{"formula": "Mo₃Te₄(011̄2) on SiC(110) (F4̄3m)", "xc": "ML-r²SCAN+rVV10 with HSE06 band edges", "remark": "this method failed a lab check", "barrier height ΦBn [eV]": 0.64}
{"formula": "orthorhombic Li₈Ga₂Te₂S₅", "sg": "#64", "case": "(010) slab, from the bulk band edges", "xc": "ML-hybrid DFT (HSE06)", "VBM depth below vacuum [eV]": 5.56}
{"formula": "amorphous SiO₂/HfO₂ with a mixed-oxide dipole layer (75% Ge, 25% Pm)", "xc": "ML-DFT (r2SCAN)", "remark": "a learned potential made the glass; this method failed a lab check; the HfO2 is largely crystalline", "shift in threshold voltage [V]": -0.183}
{"formula": "Al0.6875Ga0.3125As0.375P0.625/In0.375Al0.625P on GaP(110)", "xc": "ML-HSE06 + spin-orbit coupling", "remark": "this method failed a lab check", "barrier height for holes going from Al₀.₆₈₇₅Ga₀.₃₁₂₅As₀.₃₇₅P₀.₆₂₅ to In₀.₃₇₅Al₀.₆₂₅P [eV]": 0.08}
{"formula": "Fe(OH)Cl", "sg": "Pnma", "xc": "ML-r²SCAN, averaged at 300 K, over all directions", "average hole effective mass [m0]": 25.0}
{"formula": "6H-perovskite Ba₃Sb₂MgO₉", "case": "(112̄0) slab", "xc": "ML-r²SCAN+rVV10", "VBM depth below vacuum [eV]": 6.11}
{"formula": "SiGeN2O", "sg": "P21", "xc": "ML-r²SCAN+rVV10", "bulk modulus [GPa]": 111}
{"formula": "monoclinic Na₆TlSb₄", "sg": "#15", "xc": "ML-DFT (r2SCAN)", "ρ(300 K) [μΩ-cm]": 123}